Approximate values from a learned model (not simulated directly)

Zn₁₅P₃N₂F₁₅ (space group Pmm2, No. 25) was studied in ML-r²SCAN+rVV10, where its energy separation to the next conduction band equals 1.29 eV.
Sr₂H₄F₁₃As (space group P4₃22, No. 95) was studied in ML-r2SCAN, where its energy separation to the next conduction band equals 0.26 eV.
Within ML-r2SCAN, Nb₂Na₂Se₃Te (space group P3m1, No. 156) is found to have an energy separation to the next conduction band of 0.49 eV.
Hf₂LiK₃S₆ (space group C2/m, No. 12) was studied in ML-r2SCAN, where its energy separation to the next conduction band equals 0.23 eV.
Within ML-r²SCAN+rVV10, C₁₇H₄₀N₈O₁₀ (space group C2, No. 5) is found to have an energy separation to the next conduction band of 0.10 eV.
Rb₃Sb₅O₉ (space group P31m, No. 157) was studied in ML-r2SCAN, where its energy separation to the next conduction band equals 0.46 eV.
Bi₂AcO₄I (space group P4/mmm, No. 123) was studied in ML-r2SCAN, where its energy separation to the next conduction band equals 1.98 eV.
Within ML-r2SCAN, TlYMo2O8 (space group Pbcn) is found to have an energy separation to the next conduction band of 0.00 eV.
Within ML-r2SCAN, Ir₄Cd₂Nb₂Ca₆O₂₅ (space group P1̄, No. 2) is found to have an energy separation to the next conduction band of 0.08 eV.
MgSm₂SrSe₅ (space group Pnma, No. 62) was studied in ML-r2SCAN, where its energy separation to the next conduction band equals 0.14 eV.
Within ML-r²SCAN+rVV10, PuLiBr₄ (space group P2/m, No. 10) is found to have an energy separation to the next conduction band of 0.10 eV.
C₃H₆BrWN₂ (space group P1̄, No. 2) was studied in ML-r²SCAN+rVV10, where its energy separation to the next conduction band equals 0.07 eV.
Within ML-r2SCAN, CsNbO3 (space group R-3) is found to have an energy separation to the next conduction band of 0.06 eV.
Within ML-r²SCAN+U, Ti₂La₃O₄N₃ (space group I4̄m2, No. 119) is found to have an energy separation to the next conduction band of 0.20 eV.
RbGeF₃ (space group P2₁/m, No. 11) was studied in ML-r²SCAN+rVV10, where its energy separation to the next conduction band equals 0.36 eV.
Within ML-r²SCAN+rVV10, BaAs₂O₄ (space group C2/m, No. 12) is found to have an energy separation to the next conduction band of 0.22 eV.